{"formula": "SrZrV2O8", "sg": "P-3m1", "xc": "ML-r²SCAN shifted to the HSE06 gap", "refractive index for 589 nm light polarised parallel to the c-axis": 2.0}
{"formula": "Rb4ErIn3S8", "sg": "P-4m2", "xc": "ML-r²SCAN+rVV10 shifted to the HSE06 gap", "refractive index for 589 nm light polarised parallel to the c-axis": 2.2}